Machine-learning estimates, not calculations

| compound | case | functional | remark | ε(+1/0) − E_V [eV] |
|---|---|---|---|---|
| tetragonal GeO2 | Sr_Ge-H_i pair | ML-HSE06 | shallow levels aren't counted | 0.82 |